Provenance: each value below was estimated by a machine-learned model emulating the named method, and none was calculated or measured. Some random noise has been added.

The table lists the estimated r2SCAN segregation energy (negative when the best interface site is more stable than a site inside the semiconductor) for an interstitial C atom located at the Ge(001)/Yb3Ge5 boundary (remark: an idealized interface) as -2.78 eV.
The interfacial segregation energy obtained with estimated r2SCAN for interstitial Co placed at the amorphous ScTaO4-on-Si(001) interface (remark: an idealized interface; a learned potential made the glass) is 0.1 eV.
As for one Mn atom in an interstitial position at an interface site in the CaSi/Ge(001) stack (remark: an idealized interface), the segregation energy (energy change on moving the dopant from inside the semiconductor to its most stable interface site) with estimated r2SCAN comes out at -2.3 eV.
Within the estimated r2SCAN approximation, the best-site segregation energy for Al on the Si sublattice at the interface that Si(110) forms with NiGe (remark: an idealized interface) takes the value -1.7 eV.
Checked the estimated r2SCAN interface segregation energy (lowest-energy interface site minus semiconductor bulk site) for the S-on-Si substitution at the interface between amorphous Si0.6Ca0.4O1.16N0.29 and SiGe(001) (remark: an idealized interface; a learned potential made the glass) and got -0.8 eV.
Within estimated r2SCAN, the interfacial segregation energy for one Sn atom in place of a host Si atom located at the Si(110)/Sc3In boundary (remark: an idealized interface) comes to -0.27 eV.
The value we adopt for the estimated r2SCAN dopant segregation energy of interstitial Pd at the buried interface of WSi2 (MoSi2 type)-covered Ge(001) (remark: an idealized interface) is about -1.9 eV.
The entry for B on a host lattice site at the interface between Sb and SiGe(110) (remark: an idealized interface) records the estimated r2SCAN interfacial segregation energy as -0.89 eV.
Density functional theory with estimated r2SCAN puts the segregation energy (energy change on moving the dopant from inside the semiconductor to its most stable interface site) for Si at a site normally held by Ge at the interface that Ge(110) forms with HfGe (FeB type) (remark: an idealized interface) at -0.3 eV.
Going by estimated r2SCAN, the dopant segregation energy (positive if the dopant prefers the semiconductor interior to every interface site) for one Au atom in an interstitial position where IrGa meets Si(110) (remark: an idealized interface) should be -2.3 eV.
System: N substituting for Ge at the Ge(111) face beneath a layer of ScGe (remark: an idealized interface); functional: estimated r2SCAN; energy of segregation (dopant at the optimal interface site minus dopant in the semiconductor): about -3.2 eV.
For the Ge_Si substitutional defect placed at the Au-on-Si(111) interface (remark: an idealized interface), the bulk-to-interface transfer energy (dopant energy at the best interface site minus that in the semiconductor) expected from estimated r2SCAN is 0.0 eV.
